Machine-learning estimates, not calculations

The H_i-P_O complex in baddeleyite-type hafnia was studied in ML-estimated HSE06 (remark: shallow levels aren't counted), where its (2+/4+) thermodynamic transition level below the conduction band edge equals 3.73 eV.

Within estimated HSE06, the Li_i-Sb_Si complex in diamond cubic silicon (Fd-3m) (remark: shallow levels aren't counted) is found to have a (0/2+) thermodynamic transition level below the conduction band edge of 0.15 eV.

Within ML-predicted HSE06, the O_i-Al_Zr complex in m-zirconium dioxide (remark: shallow levels aren't counted) is found to have a (3−/1−) thermodynamic transition level below the conduction band edge of 2.48 eV.

Within ML-estimated HSE06, the F_S-Ba_Mo complex in molybdenite (molybdenum disulphide) (P6_3/mmc) (remark: shallow levels aren't counted) is found to have a donor ionization energy (0/1+) of 1.32 eV.

The Si_O-Cl_O complex in β-gallium(III) oxide was studied in ML-predicted HSE06 (remark: shallow levels aren't counted), where its (1−/1+) thermodynamic transition level below the conduction band edge equals 0.93 eV.

Zr on Sc's site next to interstitial Fe in cubic Sc2O3 (Ia-3) was studied in ML-predicted HSE06 (remark: shallow levels aren't counted), where its (1+/2+) thermodynamic transition level below the conduction band edge equals 2.04 eV.

Within ML-HSE06, the vanadium interstitial paired with a Se atom occupying an O lattice site in alpha-quartz silica (remark: shallow levels aren't counted) is found to have a (1−/0) thermodynamic transition level below the conduction band edge of 1.28 eV.